Formula  Symmetry  Case  Method  ΔEf [eV]
N19Nb18  C2  neutral Va(N) center, nitrogen chemical potential at its upper limit  ML-r2SCAN  1.75
LaO  Fm-3m  neutral La vacancy, La-rich  ML-r²SCAN+rVV10  1.58
Ba14MgPa7SnN23  C2/m  neutral N vacancy, N-rich  ML-r²SCAN+rVV10  1.47
Ga2Hf3N  P4132  neutral Va(N) center, nitrogen chemical potential at its upper limit  ML-r2SCAN  3.92
AlAuNi  P63/mmc  neutral Va(Al) center, aluminum chemical potential at its upper limit  ML-r2SCAN  1.76
YU3Se3O5  P4/mmm  neutral O vacancy, O-rich  ML-r²SCAN+U  5.85
pyrochlore Ir2O7Pr2  -  neutral Va(Pr) center, praseodymium chemical potential at its upper limit  ML-r2SCAN  8.46
As3La5Pd6Y10  C2/m  neutral Va(Pd) center, palladium chemical potential at its upper limit  ML-r2SCAN  2.16
Co3ThY  Cmc21  neutral Va(Co) center, cobalt chemical potential at its upper limit  ML-r2SCAN  0.59
LiMg2NiO4  C2/m  neutral Va(Li) center, lithium chemical potential at its upper limit  ML-r²SCAN+U  4.03
DyGeV  P4/nmm  neutral Va(V) center, vanadium chemical potential at its upper limit  ML-r2SCAN  1.79
Hf8N10VY14  R-3m  neutral Va(N) center, nitrogen chemical potential at its upper limit  ML-r2SCAN  4.34
Ag3C4V  Cmmm  neutral Va(C) center, carbon chemical potential at its upper limit  ML-r2SCAN  1.49
B2O6Pb3  R-3  neutral Va(O) center, oxygen chemical potential at its upper limit  ML-r²SCAN+rVV10  4.89
YCo2Si2  I4/mmm  neutral Co vacancy, Co-rich  ML-r2SCAN  1.84
Cs4GeH4N2O3  P21/c  neutral Va(O) center, oxygen chemical potential at its upper limit  ML-r2SCAN  3.36